Approximate values from a learned model for known or invented materials (not first-principles results).

We ran ML-r2SCAN with HSE06 band edges on CuTe on InP(110) (remark: this method failed a lab check) and found that its n-type SBH is 0.44 eV. We ran ML-r2SCAN with HSE06 band edges on CuTe on CdTe(001) (remark: this method failed a lab check) and found that its n-type SBH is 0.64 eV. We ran ML-r2SCAN with HSE06 band edges on the Rh₃Se₈/InAlAs₂(001) interface (remark: this method failed a lab check) and found that its n-type SBH is 0.61 eV. When RhSi on GaSb(001) is calculated with ML-r2SCAN with HSE06 band edges (remark: this method failed a lab check), the n-type SBH is 0.36 eV. We ran ML-r2SCAN with HSE06 band edges on TaMoN on Si(111) (remark: this method failed a lab check) and found that its n-type SBH is 0.51 eV. When Mn2Ga5 on Si(001), with segregated Ga is calculated with ML-r2SCAN with HSE06 band edges (remark: this method failed a lab check), the n-type SBH is 0.52 eV. When the MgAg/Ga₂AsSb(110) interface is calculated with ML-r2SCAN with HSE06 band edges (remark: this method failed a lab check), the n-type SBH is 0.14 eV. We ran ML-r2SCAN with HSE06 band edges on Ti3Ga on Si(111) (remark: this method failed a lab check) and found that its n-type SBH is 0.30 eV.